Surrogate-model predictions

With ML-estimated HSE06, we obtain for the N_Si-Fe_i complex in silicon an equilibrium binding energy at the conduction band's bottom of 1.14 eV.

With ML-estimated HSE06, we obtain for Cl on C's site next to Ru on C's site in 4H-SiC a neutral-state association energy of 1.12 eV.

Calculations on Ge on Zn's site next to Sn on In's site in crystalline InGaZnO4, with Ga and Zn ordered in rows with ML-estimated HSE06 yield a binding energy (Fermi level at mid-gap) of -0.66 eV.

Calculations on the C_Ge-Zn_Ge complex in diamond-cubic Ge with surrogate HSE06 yield a binding energy evaluated at the conduction band's bottom of 0.4 eV.

With surrogate HSE06, we obtain for an extra H atom between lattice sites next to the W-on-Al substitution in α-Al2O3 a binding energy (positive if they attract) (W_Al(+3) + H_i(+1) → W_Al–H_i(+4)) of -1.2 eV.

With estimated HSE06, we obtain for lanthanum at a hafnium site paired with lutetium on the hafnium site in HfO2 (space group Pca21) (remark: shallow levels aren't counted) a charge transition level (0/-2) below the conduction band minimum of 4.99 eV.

Calculations on Li hopping via vacancies in Ga2O3 (space group C2/m) (β-phase, on Ga's site, paired with a vacancy of Ga, charge -5) with ML-r2SCAN yield an activation energy for migration of 1.62 eV.

Calculations on a complex of a Sc atom occupying an Al site and Si in place of one N atom in wurtzite AlN (space group P63mc) with estimated HSE06 (remark: shallow levels aren't counted) yield a +4/+3 charge-state transition energy above the VBM of 0.34 eV.

With ML-estimated r2SCAN, we obtain for the Pd interstitial in the +4 charge state in monoclinic ZrO2 a kinetic barrier to long-range diffusion of 3.28 eV.

Calculations on interstitial Nb diffusion in Sc2O3 (space group Ia-3) (bixbyite, charge +3) with surrogate r2SCAN yield an activation energy for migration of 2.25 eV.

Calculations on a complex of Zn on the In sublattice and As at a site normally held by In at nearest-neighbour separation in zinc-blende InP (space group F-43m) with ML-estimated HSE06 yield a binding energy (positive if they attract) (between neutral defects) of 1.24 eV.

Calculations on the Cl_i defect paired with Cd substituting for Ga at nearest-neighbour distance in wurtzite GaN (space group P63mc) with ML-predicted HSE06 yield a pair binding energy (Cd_Ga(-1) + Cl_i(-1) → Cd_Ga–Cl_i(-2)) of -0.03 eV.

With ML-estimated HSE06, we obtain for the S_O substitutional defect and Ga occupying one Y site side by side in cubic Y2O3 (remark: shallow levels aren't counted) a +2/0 thermodynamic level (from VBM) of 1.88 eV.

With ML-HSE06, we obtain for the N_i-O_i pair in alpha-quartz SiO2 (remark: shallow levels aren't counted) a 0/-1 charge-state transition energy above the VBM of 4.05 eV.

Calculations on the W_Hf-Cu_i complex in HfZrO4 (space group Pc) (an ordered alloy) with ML-predicted HSE06 (remark: shallow levels aren't counted) yield a transition level above valence band (+2/+1) of 3.27 eV.

With ML-predicted HSE06, we obtain for interstitial Be next to interstitial Cr in rutile GeO2 (remark: shallow levels aren't counted) a transition level above valence band (+5/+4) of 0.81 eV.

With ML-HSE06, we obtain for P on O's site next to Sr on La's site in hexagonal La2O3 (space group P-3m1) (remark: shallow levels aren't counted) a ε(+2/0) − E_V of 2.6 eV.

Calculations on the Pd_C-V_C pair in charge state 0 in diamond with ML-predicted HSE06 yield a migration barrier of 8.76 eV.

Calculations on a Zn atom occupying a Si site paired with interstitial F in zircon-type HfSiO4 with ML-estimated HSE06 yield a binding energy for E_F pinned at the conduction band's bottom of -0.56 eV.

Calculations on the Al_Si-Zr_Si complex in beta-Si3N4 (space group P63/m) with ML-estimated HSE06 yield a binding energy evaluated at mid-gap of -0.03 eV.

With surrogate HSE06, we obtain for the Ag_La-Hf_Al pair in rhombohedral LaAlO3 (space group R-3c) a binding energy with the Fermi level at the conduction band's bottom of 0.62 eV.

Calculations on Ga on B's site next to N on As's site in zinc-blende BAs with estimated HSE06 yield a reaction energy gain for Ga_B(0) + N_As(-1) → Ga_B–N_As(-1) of 0.78 eV.

With estimated HSE06, we obtain for Ga on Si's site next to W on Si's site in zinc-blende SiGe (space group F-43m) (an ordered alloy) a charge-neutral pair binding energy of 1.02 eV.

With estimated HSE06, we obtain for the P-on-O substitution adjacent to interstitial Li in wurtzite ZnO (remark: shallow levels aren't counted) a CBM-referenced depth of ε(+2/+1) of 1.87 eV.